Values estimated by a neural network for known or invented materials (not first-principles results)

[ML-r2SCAN+U] K2O11Ti5 (C2/m, No. 12), neutral vacant O site: change in net spin moment caused by a single vacancy = 0.02 Bohr magnetons
[ML-r2SCANh] Cs3NaO8Ru2 (P-3m1, No. 164), neutral vacant O site: change in net spin moment caused by a single vacancy = 0.00 Bohr magnetons
[ML-DFT (r2SCAN)] AuNb8Se3Sn4 (R-3m, No. 166), neutral vacant Sn site: change in net spin moment caused by a single vacancy = 0.00 Bohr magnetons
[ML-DFT (r2SCAN)] O6RaSiTe (P312, No. 149), neutral vacant O site: change in net spin moment caused by a single vacancy = 0.00 Bohr magnetons